Surrogate-model predictions

| formula | case | theory | remark | +2/+1 thermodynamic level (from VBM) [eV] |
|---|---|---|---|---|
| monoclinic HfO2 | single N atom replacing O paired with one K atom in place of a host Hf atom at nearest-neighbour distance | ML-HSE06 | shallow levels aren't counted | 1.52 |